# Properties predicted by machine learning for known or invented materials (not calculations)

Crystal	Symmetry	System	Functional	Remark	Result
amorphous Ge20Se29S51	-	-	ML-r2SCAN with HSE06's shift	a learned potential made the glass; this method failed a lab check	estimated Tauc gap 2.10 eV
cubic elemental tin	Fm-3m	Sc at infinite dilution	ML-r²SCAN	-	dissolution energy from the elemental solute -0.58 eV
orthorhombic BeYO3	Pnma	(102) surface plane	ML-RPBE	-	CO adsorption energy (RPBE) -1.03 eV
Ga2SiPdW4C2	P-42m	(101) surface	ML-RPBE	-	CO adsorption energy (RPBE) -1.50 eV
tetragonal Cr4BaAs2	P42/mnm	-	ML-r²SCAN	-	electrical resistivity at 300 K 93 micro-ohm cm
HfGe2(010) deposited on ZnF2(110)	-	-	ML-r2SCAN+rVV10 with HSE06 band edges	this method failed a lab check	Φ_Bn 0.87 eV
tetragonal Co4Rh5	I4/mmm	(101) surface plane	ML-r²SCAN	-	surface energy 2.38 J/m^2
Tb0.8Mg0.2O1.4/GaN	-	-	ML-r2SCAN with hybrid band edges	a learned potential made the glass; this method failed a lab check; 4f levels left out	CBO (Tb0.8Mg0.2O1.4 minus GaN) 1.26 eV
In0.9375Al0.0625As0.125P0.875/Zn0.375Mg0.625Se grown on InP(001)	-	-	ML-HSE06 + spin-orbit coupling	this method failed a lab check	barrier height for holes going from In0.9375Al0.0625As0.125P0.875 to Zn0.375Mg0.625Se 0.99 eV
FeAlIrO6	P-31c	-	ML-r2SCAN+U	-	unscreened plasma frequency 0.83 eV
cubic V3Sc2Na3O12	Ia-3d	point defect Vac_O⁰, O-rich	ML-r2SCAN+U	-	ΔE_f 5.35 eV
monoclinic Au4Fe3Ba2	C2/m	(001) surface plane	ML-r²SCAN	-	work function 2.52 eV
Na2BaCoO4	P1	-	ML-r2SCAN+U	-	E_f -1.80 eV per atom
tetragonal Pt4BeS5	I-4m2	-	ML-r²SCAN	-	shear modulus 36.7 GPa
a-Te46S27Sb16Ge11	-	-	ML-r2SCAN+rVV10	a learned potential made the glass	density 4.88 g/cm3
Sr6Bi2Te3	C2/m	-	ML-r2SCAN+rVV10	-	estimated band gap 0.59 eV